| formula | symmetry | system | theory | result |
|---|---|---|---|---|
| Nd2Pd2O5 | P42/m | at 300 K | ML-DFT-r2SCAN | wave-like tunneling share of κL in percent 4 |
| intermetallic W2Ru | Cmme, #67 | - | ML-DFT-r2SCAN | ρ 17 g/cc |
| yttrium germanide (Y2Ge) | Pnma, #62 | - | ML-DFT-r2SCAN | elastic modulus c33 113 GPa |
| Cs3VTe2Se2 | Fmm2, #42 | - | ML-r²SCAN with spin–orbit coupling | Eg (r2SCAN+SOC) 1.1 eV |
| Mg2Fe2Co3RhAu | P3m1, #156 | - | ML-DFT-r2SCAN | elastic modulus c11 243 GPa |
| ZrVSb | P4/nmm | - | ML-DFT-r2SCAN | ħω_p (max) 3.1 eV |
| calcium magnesium molybdenum oxide (Ca2MgMoO6) | P2_1/c, #14 | (001) surface | ML-DFT-r2SCAN | predicted band gap at the surface 2.6 eV |
| magnesium tantalum carbide (MgTa5C6) | C2/m, #12 | - | ML-DFT-r2SCAN | interband imaginary permittivity ε″ at 0.75 eV 27 |